Learned estimates of DFT results for possibly hypothetical materials (not first-principles results).

compound; symmetry; theory; conduction-band density-of-states effective mass [m_e]
CaLu2O5; #61; ML-r2SCAN meta-GGA; 4
MgCd2S3; #36; ML-r2SCAN meta-GGA; 0.21
Cs2SnI2Cl2; I4/mmm; ML-r2SCAN+rVV10; 0.8
Rb2PdRh2O6; C2/m; ML-r2SCAN meta-GGA; 8
YAl2Bi3S9; #148; ML-r2SCAN meta-GGA; 2.1
ZrTiSnO6; #102; ML-r2SCAN meta-GGA; 1.8
ordered K0.5Rb0.5Sn0.5Ge0.5Te2; #23; ML-r2SCAN+rVV10; 0.8
C10H12I8N2O; #15; ML-r2SCAN+rVV10; 3
Gd3Nb2S3BrO6; #2; ML-r2SCAN meta-GGA; 3
Li3BiO3; #14; ML-r2SCAN meta-GGA; 2.4
K4Rb2ScCr3H16F6; P-1; ML-r2SCAN+U; 6
Sc2S2BrF; #25; ML-r2SCAN+rVV10; 3
ordered Cs0.6Rb0.4AuI4; #87; ML-r2SCAN+rVV10; 1.4
Na2SrHfO4; #10; ML-r2SCAN meta-GGA; 0.6
Li4Mg8Ni2Br9F15; #12; ML-r2SCAN+U+rVV10; 18
Mn2CuAs9BrCl2; C2/c; ML-r2SCAN meta-GGA; 1.3
Mn2V2BiF13; #33; ML-r2SCAN+U; 16
BeCdGe2P4; I-4; ML-r2SCAN meta-GGA; 0.8
Li2MnF8; P-3m1; ML-r2SCAN+U; 11
Ga3Ag2BiO7; #2; ML-r2SCAN+rVV10; 0.9
HfOS; C2/m; ML-r2SCAN meta-GGA; 2.0
N8H14Se4; #81; ML-r2SCAN+rVV10; 1.5
K2CuAs; #63; ML-r2SCAN meta-GGA; 0.5
K9Cr2AgH18; P-3; ML-r2SCAN meta-GGA; 3